the junction between In0.375Ga0.625As0.25P0.75 and GaAs, (001) orientation, at the in-plane lattice constant of GaAs0.875P0.125 was studied in ML-HSE06+SOC (remark: this method failed a lab check), where its barrier height for electrons going from In0.375Ga0.625As0.25P0.75 to GaAs equals -0.07 eV.
CdAu2SiS4 in P-4 was studied in ML-r2SCAN (remark: without LO-TO splitting), where its maximum zone-center phonon frequency (no LO-TO splitting) equals 518 cm-1.
Within ML-HSE06 on a learned potential's paths, migration of the Cu interstitial in Cu2ZnInTeSe3 in Pmmm (ion charge: 1, path: the easiest) is found to have an activation barrier for hopping of 0.16 eV.
Within ML-r2SCAN, C14H18BrNOS in P21 is found to have a mh of 10.4 m0.
the rutile-type ZnF2(110)–Tl(0001) interface was studied in ML-r2SCAN+rVV10 with HSE06 band edges, where its n-SBH equals 0.62 eV.
the largely disordered Au3Mn–a-HfO2 interface was studied in ML-r2SCAN (remark: a learned potential made the glass), where its work per unit area to separate the interface without relaxation equals 0.97 J m-2.
Within ML-r2SCAN+rVV10, the HfScSn (10-10) surface in P63/mmc is found to have a surface formation energy of 1.57 J m-2.
AlAs0.5625P0.4375/Al0.5625Ga0.4375As0.6875Sb0.3125 on GaAs(110) was studied in ML-HSE06+SOC (remark: this method failed a lab check), where its barrier height for electrons going from AlAs0.5625P0.4375 to Al0.5625Ga0.4375As0.6875Sb0.3125 equals 0.19 eV.
Within ML-r2SCAN+rVV10, the neutral point defect V_{Tl} in Tl3TiTe3 in P-1 (Tl-rich) is found to have an E_f of 0.72 eV.
Within ML-r2SCAN+rVV10, LaCdGeH in P3m1 is found to have a direction-averaged phonon thermal conductivity of the isotopically pure crystal at 300 K from the Boltzmann transport equation with r2SCAN of 5.7 W/mK.
Sr5Nb8O24 in P1 was studied in ML-r2SCAN, where its predicted electronic band gap equals 0.00 eV.
Within ML-r2SCAN with HSE06's shift, amorphous 51.5Sc2O3–28.8GeO2–19.7ZrO2 (mol%) (remark: a learned potential made the glass; this method failed a lab check) is found to have a predicted Tauc-plot optical bandgap of 5.34 eV.
AlInN2(100) [wurtzite (11-20)] with a PtGe(101) overlayer, coincidence cell 2 was studied in ML-r2SCAN+rVV10 with HSE06 band edges (remark: this method failed a lab check), where its n-SBH equals 0.79 eV.
Within ML-r2SCAN+rVV10, MgZnS3 in I4/m is found to have a mean linear CTE at 300 K of 8.9 ×10⁻⁶ K⁻¹.
La2Rh4GeP3 in C2 was studied in ML-r2SCAN, where its bare plasma frequency ωpl equals 2.80 eV.
Within ML-r2SCAN with HSE06 band edges, the point defect B_{O} in cubic In2Ge2O7 (growth conditions giving the lowest defect formation energy) (remark: further charges may be stable) is found to have a defect formation energy E^f for a mid-gap Fermi level of 1.81 eV.
Cs2Cu2VTe4 in C222 was studied in ML-r2SCAN+rVV10, where its bare plasma frequency ωpl equals 1.11 eV.
The point defect V_{Hf} in Y2Hf2O7 in Fd-3m was studied in ML-r2SCAN with HSE06 band edges (remark: further charges may be stable), where its trap level Et − Ev (0/+1) equals 1.41 eV.
Cu(100) on an AgScSe2(0001) substrate, coincidence cell 2 was studied in ML-r2SCAN+rVV10 (remark: this method failed a lab check), where its work per unit area to separate the interface into two free surfaces equals 1.42 J m-2.
Within ML-r2SCAN, Mg3Pd5 in P42/mnm is found to have a mean linear CTE at 300 K of 13.9 ×10⁻⁶ K⁻¹.
Within ML-r2SCAN, NbSi2 on Cd2SeTe(110) is found to have an interface energy of 1.50 J m-2.
Within ML-r2SCAN, YIn3 on AlN(000-1) is found to have an interface energy of 1.46 J m-2.
the Ba4Mg(CN2)4F2 (100) surface in P21/c (from the bulk band edges) was studied in ML-r2SCAN, where its E_vac − E_VBM equals 5.66 eV.
Within ML-r2SCAN, the neutral point defect V_{N} in Sr2In3N2 in Pmmn (N-rich) is found to have an E_f of 0.76 eV.
the largely disordered La3Ir–a-Al2O3 interface, with 4.5 O/nm² at the interface was studied in ML-r2SCAN (remark: a learned potential made the glass), where its work per unit area to separate the interface without relaxation equals 3.25 J m-2.
UICl3 in Immm was studied in ML-r2SCAN+rVV10, where its shear modulus μ equals 8.8 GPa.
Mg13CdTe2Se12 in Pnma was studied in ML-LDA, where its predicted electronic band gap equals 1.75 eV.
Within ML-HSE06, amorphous As84Sc16 oxide (remark: a learned potential made the glass) is found to have a predicted Eg (with band tails) of 4.55 eV.
Within ML-r2SCAN, a RuAl contact on β-Ga2O3(001) is found to have an interface energy of -0.01 J m-2.
Within ML-r2SCAN+D4, the (20-3) surface of La6ZrV4B4 in Cm is found to have a workfunction of 2.88 eV.
the junction between GaAs and GaAs0.8125P0.1875, (001) orientation, at the in-plane lattice constant of InP was studied in ML-HSE06+SOC (remark: this method failed a lab check), where its barrier height for electrons going from GaAs to GaAs0.8125P0.1875 equals 0.10 eV.
amorphous In56Si24Zr16Zn4 oxide was studied in ML-r2SCAN+rVV10 (remark: a learned potential made the glass), where its gravimetric density equals 5.51 g cm⁻³.